# Values estimated by a neural network for known or invented materials (not calculations)

| Formula | Space group | Case | Theory | Polycrystalline lattice thermal conductivity (100 nm grain size) [W/m·K] |
|---|---|---|---|---|
| CrF₃ | Im3̄ | at 300 K | ML-r2SCAN | 10 |
| CsSnP | P63mc | at 300 K | ML-r²SCAN+rVV10 | 2.4 |
| Sr₄HfO₆ | R3̄c | at 300 K | ML-r2SCAN | 2.3 |
| Nb₃V₂Si₃Mo₂O₂₃ | C2/m | at 300 K | ML-r²SCAN+U | 3.7 |
| Be3Zn2Cd15Te20 | Amm2 | at 300 K | ML-r²SCAN+rVV10 | 1.5 |
| SnYCuTe2Se | Cmcm | at 300 K | ML-r²SCAN+rVV10 | 0.8 |
| AgIn₂P₃S₈ | R3m | at 300 K | ML-r2SCAN | 0.7 |
| Ni₃Bi₂TeO₉ | P2 | at 300 K | ML-r²SCAN+U | 2.0 |
| H₈W₆Cl₄O₃ | C2/c | at 300 K | ML-r²SCAN+U | 1.7 |
| Bi₂MgHfO₆ | R3 | at 300 K | ML-r2SCAN | 1.9 |
| Pd2TiO6 | Pnnm | at 300 K | ML-r2SCAN | 10 |
| MgCdSi₂P₄ | I4̄ | at 300 K | ML-r2SCAN | 5 |
| La₂NiSnO₆ | P2₁/m | at 300 K | ML-r2SCAN | 2.7 |
| Li2HfWO6 | Pc | at 300 K | ML-r2SCAN | 2.7 |
| Te₂SO₆ | Pbca | at 300 K | ML-r²SCAN+rVV10 | 1.2 |
| Hf₂Zr₆Si₂Bi₆Ru₃Pt₅ | C2/c | at 300 K | ML-r2SCAN | 2.8 |